La6IrNi5 (Cm) by ML-r2SCAN -> ω_p,min 2.63 eV
monoclinic AsHoPd5 (Pm) by ML-r2SCAN -> ω_p,min 2.49 eV
tetragonal Al3Co4La2Rh (P-4m2) by ML-r2SCAN -> ω_p,min 1.49 eV
La9ScMg2 (P4/mmm) by ML-r2SCAN -> ω_p,min 2.28 eV
orthorhombic Bi2InPd8 (Immm) by ML-r2SCAN -> ω_p,min 3.94 eV
Hf3ZrPt2 (P4mm) by ML-r2SCAN -> ω_p,min 4.42 eV
orthorhombic Ca3N (Cmcm) by ML-r2SCAN+rVV10 -> ω_p,min 1.88 eV
trigonal Hf5Mn4Pt2SbSc2 (P3m1) by ML-r2SCAN -> ω_p,min 0.98 eV
monoclinic MgPtSi2 (P2_1/m) by ML-r2SCAN -> ω_p,min 3.28 eV
TiNi6In (P4/mmm) by ML-r2SCAN -> ω_p,min 2.71 eV
LaPtSi2 (Cmcm) by ML-r2SCAN -> ω_p,min 3.12 eV
hexagonal LaNNi3Pt (P6/mmm) by ML-r2SCAN -> ω_p,min 2.20 eV
monoclinic Au8Ga2Zn (C2/m) by ML-r2SCAN -> ω_p,min 5.49 eV
tetragonal C4Fe6In4IrPd3Y2 (P4/mmm) by ML-r2SCAN -> ω_p,min 1.73 eV
monoclinic Bi2RuSr4 (C2/m) by ML-r2SCAN -> ω_p,min 0.66 eV
YIr2Te4 (Cmcm) by ML-r2SCAN -> ω_p,min 1.57 eV